| compound | theory | remark | result |
|---|---|---|---|
| interface of AlPSb (18.75% Sb) with InAlAs (25% In) on a (001) GaAs substrate | ML-HSE06 + spin-orbit coupling | this method failed a lab check | valence-band offset (AlP0.8125Sb0.1875 minus In0.25Al0.75As) -0.12 eV |
| In0.6875Ga0.3125As/In0.4375Al0.5625P0.625Sb0.375 on InSb(001) | ML-HSE06 + spin-orbit coupling | this method failed a lab check | valence-band offset (In0.6875Ga0.3125As minus In0.4375Al0.5625P0.625Sb0.375) 0.07 eV |
| AlAs0.875Sb0.125/In0.625Al0.375P on In0.8125Al0.1875P(001) | ML-HSE06 + spin-orbit coupling | this method failed a lab check | valence-band offset (AlAs0.875Sb0.125 minus In0.625Al0.375P) 0.32 eV |
| interface of In0.25Ga0.75As0.25P0.75 with InGaAs (37.5% In) on a (001) GaAs substrate | ML-HSE06 + spin-orbit coupling | this method failed a lab check | valence-band offset (In0.25Ga0.75As0.25P0.75 minus In0.375Ga0.625As) -0.44 eV |
| interface of InGaSb (56.25% In) with InAlSb (81.25% In) on a (001) InP0.1875Sb0.8125 substrate | ML-HSE06 + spin-orbit coupling | this method failed a lab check | valence-band offset (In0.5625Ga0.4375Sb minus In0.8125Al0.1875Sb) 0.10 eV |
| In0.75Al0.1875Ga0.0625As/In0.8125Ga0.1875P on InP(001) | ML-HSE06 + spin-orbit coupling | this method failed a lab check | valence-band offset (In0.75Al0.1875Ga0.0625As minus In0.8125Ga0.1875P) 0.35 eV |
| interface of InGaN (25% In) with In0.1875Al0.1875Ga0.625N on a (10−10) Al0.54Ga0.46N substrate | ML-HSE06 + spin-orbit coupling | this method failed a lab check | valence-band offset (In0.25Ga0.75N minus In0.1875Al0.1875Ga0.625N) 0.21 eV |
| Si0.46875Ge0.53125/Ge on Si0.5Ge0.5(001) | ML-HSE06 + spin-orbit coupling | this method failed a lab check | valence-band offset (Si0.46875Ge0.53125 minus Ge) -0.50 eV |
| interface of MgZnO (6.25% Mg) with InAlN (18.75% In) on a (10−10) GaN substrate | ML-HSE06 + spin-orbit coupling | this method failed a lab check | valence-band offset (Mg0.0625Zn0.9375O minus In0.1875Al0.8125N) 0.33 eV |
| interface of GeSn (12.5% Sn) with Si0.65625Ge0.25Sn0.09375 on a (001) Si substrate | ML-HSE06 + spin-orbit coupling | this method failed a lab check | valence-band offset (Ge0.875Sn0.125 minus Si0.65625Ge0.25Sn0.09375) 0.71 eV |
| interface of In0.625Ga0.375As0.875Sb0.125 with In0.3125Al0.625Ga0.0625As on a (110) AlAs substrate | ML-HSE06 + spin-orbit coupling | this method failed a lab check | valence-band offset (In0.625Ga0.375As0.875Sb0.125 minus In0.3125Al0.625Ga0.0625As) 0.66 eV |
| interface of Zn0.1875Cd0.8125S0.9375Se0.0625 with InAlAs (6.25% In) on a (001) GaSb substrate | ML-HSE06 + spin-orbit coupling | this method failed a lab check | valence-band offset (Zn0.1875Cd0.8125S0.9375Se0.0625 minus In0.0625Al0.9375As) -0.97 eV |
| interface of GeSn (12.5% Sn) with SiGe (50% Ge) on a (110) GaAs substrate | ML-HSE06 + spin-orbit coupling | this method failed a lab check | valence-band offset (Ge0.875Sn0.125 minus Si0.5Ge0.5) 0.59 eV |
| interface of In0.25Ga0.75As0.375P0.625 with GaAsP (18.75% P) on a (001) AlAs0.9375P0.0625 substrate | ML-HSE06 + spin-orbit coupling | this method failed a lab check | valence-band offset (In0.25Ga0.75As0.375P0.625 minus GaAs0.8125P0.1875) -0.18 eV |
| interface of MgS with Al0.4375Ga0.5625As0.375P0.625 on a (001) GaAs substrate | ML-HSE06 + spin-orbit coupling | this method failed a lab check | valence-band offset (MgS minus Al0.4375Ga0.5625As0.375P0.625) -2.17 eV |
| Si0.5625Ge0.34375Sn0.09375/Si0.90625Sn0.09375 on Si0.75Ge0.25(001) | ML-HSE06 + spin-orbit coupling | this method failed a lab check | valence-band offset (Si0.5625Ge0.34375Sn0.09375 minus Si0.90625Sn0.09375) 0.31 eV |